Estimates, from a fitted model

For each compound: ML-estimated energy gap [eV]; ML-estimated room-temperature thermal conductivity [W/(m K)]; ML-estimated volume per atom [Å³]; ML-estimated highest phonon frequency [cm⁻¹]; ML-estimated hardness [GPa]
Zn0.75Mg0.25Se is 3.0 5.0 23.5 297 1.61
EuS0.1Se0.9 (Fm-3m) is 2.0 2.33 29.4 166 2.05
Li4.46Cr0.54TeO6 is 2.7 2.33 9.20 721 4.61
Ho6La2Sr9O17F8 is 6.0 1.63 15.93 634 5.5
K2AgBi0.31Sb0.69Br6 is 2.2 0.328 33.8 198 0.68
Cu0.15Sb1.85S3 (Pnma) is 1.4 1.13 24.1 340 1.06
Cu0.675Ga0.5805In0.0645Sn0.345S2 is 1.6 1.80 20.6 391 3.16
SrBe3S4 is 3.9 5.1 17.38 610 4.71
WCl2O2 (Cc) is 3.1 2.20 20.8 1011 2.61
Ti0.1Sb0.9IH4Cl6 (C2/c) is 2.4 0.77 23.6 1719 0.68
HgH6O3Br2 is 3.7 0.83 13.44 2917 0.54
Al3In0.97Ni0.03Sb4 is 1.3 7.7 30.0 328 3.60
Ba0.6Sr0.4In2S4 (Fddd) is 2.6 0.91 25.1 356 2.28
BiTi2RbO6 is 3.3 1.59 13.19 810 5.4
Ho0.97Tm0.03ScO3 is 5.9 2.54 12.27 674 9.3
Al0.76In0.24P is 2.4 17.8 21.6 448 6.7
Cu3NbS3.74Se0.26 is 2.5 3.31 20.4 434 3.42
Li2Fe3MoAs2O12 is 2.0 2.16 11.78 972 4.54
La5As2Br3O9 is 4.0 2.06 18.40 692 3.71
Cu0.65Ga0.615Ge0.375O0.06S1.94 is 2.3 1.70 19.68 477 4.47
Sn1.01In0.01Ga0.0095Al0.0005Te is 0.25 2.63 31.8 57.8 0.55
Ga0.2TePb0.8 is 0.41 1.09 32.4 63.6 0.59
Ba2InGaSe5 is 2.3 0.68 29.4 276 2.30
NaSe3BiHg is 1.2 0.402 26.9 207 0.84